Task: estimate the ML-r²SCAN+rVV10 with HSE06 band edges result for Re(0001) on YAlO3(100) (orthorhombic perovskite structure).
Answer: n-type Schottky barrier height 3.21 eV

Q: What does ML-HSE06+D3 give for Ge2Sb2Se4S (P-3m1)?
A: The ΔH_f is -0.22 eV/atom.

Task: estimate the ML-r²SCAN+rVV10 result for the (331) facet of hafnium tungsten nitride (Hf7WN8) (Fm-3m).
Answer: workfunction 3.34 eV

Q: What does ML-r²SCAN+rVV10 with HSE06 band edges give for Pt (001)/KCl (001)?
A: The n-type Schottky barrier height is 3.32 eV.

Q: What does ML-r²SCAN give for the (010) facet of CsSc10Ir4Au11 intermetallic (Pc)?
A: The workfunction is 1.97 eV.

Task: estimate the ML-r²SCAN+rVV10 result for Cmcm AgCuS(100) on F-43m GaP(100) (remark: this method failed a lab check).
Answer: interface separation energy 1.40 J/m^2

Task: estimate the ML model of the study of a defect (r²SCAN, against HSE06's band edges, with one trapped carrier's self-interaction removed) result for the Rh interstitial (Rh(i)) in alumotantite (aluminum orthotantalate) (remark: further charges may be stable).
Answer: ΔH_f of the defect at E_F = E_VBM + E_g/2 in its most favorable growth limit 2.50 eV

Q: What does ML-r²SCAN give for InAgTeSe2S2 (P21)?
A: The incompressibility is 22.7 GPa.

Task: estimate the ML-r²SCAN+rVV10 result for the (10-1) surface of Cu4CdZnP16 (P-1).
Answer: surface energy 0.90 J/m^2

Q: What does ML-r²SCAN give for potassium copper plutonium sulfide (KCuPu2S4) (R-3m)?
A: The incompressibility is 50.4 GPa.

Q: What does ML-r²SCAN give for niobium aluminum zinc silicide (Nb2AlZn2Si) (I4/m)?
A: The electron-phonon resistivity at 300 K is 22.9 μΩ-cm.

Task: estimate the ML-r²SCAN result for glassy Sr0.65Y0.22Si0.13O1.24 (remark: a learned potential made the glass).
Answer: predicted electronic gap counting tail states 3.41 eV

Q: What does ML-r²SCAN give for the a-HfO2/crystalline Nb3AlN4 interface (remark: a learned potential made the glass)?
A: The work of adhesion W_ad for rigid separation is 2.37 J/m^2.

Task: estimate the ML-r²SCAN+U result for MnInSeO6 (Pc).
Answer: predicted band gap 0.88 eV

Q: What does ML-r²SCAN+rVV10 with HSE06 band edges give for the hexagonal SrPd5 (0001)/hexagonal YCuO2 (10-10) interface (remark: this method failed a lab check)?
A: The n-type Schottky barrier height is 2.25 eV.

Task: estimate the ML-r²SCAN result for In2Mo3O12 (Pbcn).
Answer: electron band mass 7.3 m0